Rough figures, taken from calculations and perturbed at random.

For an Al dopant on a Mg site adjacent to a Mg vacancy in magnesium oxide (Fm-3m), we find the approximate DFT-r2SCAN (+/2+) defect level above the top of the valence band to be -0.48 eV.
The approximate HSE06 with spin–orbit coupling valence band step from In0.0625Al0.5Ga0.4375Sb to In0.0625Al0.9375Sb for the InxAl1−xSb (x = 0.0625)–In0.0625Al0.5Ga0.4375Sb heterointerface, coherently strained to (110)-oriented AlSb is -0.04 eV.
Based on approximate DFT-r2SCAN, the grain boundary segregation energy for the lowest-energy site for the P impurity in Ta at T = 450 K is estimated at about -3.53 eV.
Going by approximate DFT-HSE06, the migration barrier in the (0 0 1) plane for B migration by the interstitial mechanism in WSe2 (P63/mmc, bulk 2H, charge -1) should be about 1.97 eV.
Approximate r2SCAN+rVV10 with HSE06 band edges predicts the valence band step from KAgO to SrSiO3 for C2/c SrSiO3(11-1) on I4/mmm KAgO(110) to be about -2.71 eV.
With exchange and correlation described by approximate DFT-r2SCAN, the binding energy of the complex (> 0 is attractive) for Mg_Hf (q = 0) + S_O (q = +6) → (Mg_Hf–S_O) (q = +6) for a Mg dopant on a Hf site adjacent to a S dopant on an O site in monoclinic hafnium oxide (remark: Mg_Hf–S_O(+6) may not be converged; the host may rearrange around S_O(+6); S_O(+6) may not be converged) is about 3.8 eV.
The approximate DFT-r2SCAN result for the segregation energy from bulk Si0.5Ge0.5 of an interstitial copper impurity at the film-substrate interface of Si0.5Ge0.5 on Si(111) (0.65×10¹⁴ per cm²) (remark: another sort of site lies lower; the alloy is an ordered stand-in) is -0.2 eV.
The approximate r2SCAN+rVV10 with HSE06 band edges result for the φ_Bn of Pbcn Mo2C(111) on C2/m As2Te3(201) (remark: this method failed a lab check: a barrier's change between two metals on one substrate) is about 1.23 eV.
With exchange and correlation described by approximate dielectric-dependent hybrid with spin–orbit coupling, the valence band step from PbZr0.75Sn0.25O3 to LaYO3 for the LaYO3–PbZrxSn1−xO3 (x = 0.75) heterointerface, coherently strained to (001)-oriented PbZr0.75Sn0.25O3 is about -0.52 eV.
Here the change in electron barrier height (ΔΦ_B,n) for the antimony interstitial at site 2 (4 Zr and 5 Si neighbours) in an amorphous Zr0.50Si0.50 contact layer on silicon (sample 2) is given by approximate r2SCAN (VASP, relaxed, force limit: 0.05, spin orbit: False) as -0.03 eV.
With the approximate r2SCAN (VASP, relaxed) functional, the change in electron barrier height (ΔΦ_B,n) for P substituting for Ge in plane 3 (site 4, 3 Ge and 1 Si neighbors) at the a-Ti0.50(Si,Ge)0.50/Si0.5Ge0.5 interface, sample 4 works out to about -0.46 eV.
For reference, the approximate DFT-HSE06 binding energy of the complex (> 0 is attractive) for E_F at midgap for a Cu dopant on a Zn site adjacent to a Si dopant on a Zn site in wurtzite zinc oxide (P6_3mc) is about 0.10 eV.
Turning to P substituting for Ge in plane 2 (site 1, 2 Ge and 2 Si neighbors) at the a-Ti0.50(Si,Ge)0.50/Si0.5Ge0.5 interface, sample 2, the approximate r2SCAN (VASP, relaxed, k points: 4) change in electron barrier height (ΔΦ_B,n) amounts to -0.24 eV.
When substitutional Te adjacent to an O interstitial in diamond cubic silicon (Fd-3m) is treated with approximate DFT-HSE06, the (+/2+) defect level above the top of the valence band is 0.92 eV.
